Rough figures, taken from calculations and perturbed at random

HfO2 (space group P21/c), Nb_Hf–V_Hf pair in the -3 charge state, monoclinic | approximate r2SCAN | hopping barrier for long-range diffusion (along [0 0 1]): 3.19 eV
alpha-Al2O3, substitutional Ti on the Al sublattice beside substitutional La on the Al sublattice | approximate HSE06 | thermodynamic -1/-2 level above the valence band: 8.07 eV
Hf0.5Zr0.5O2 in hafnia's polar orthorhombic form, with Hf and Zr in alternate (001) planes, Ga on Hf's site next to Ta on Hf's site | approximate HSE06 | pair binding energy at total charge -1: -0.25 eV
monoclinic ZrO2, carbon atom occupying an oxygen site next to a germanium atom occupying a zirconium site | approximate HSE06 (remark: some electrons of C_O–Ge_Zr(-4) may be the host's own) | stabilization energy of the pair in C_O(-2) + Ge_Zr(-2) → C_O–Ge_Zr(-4): -0.61 eV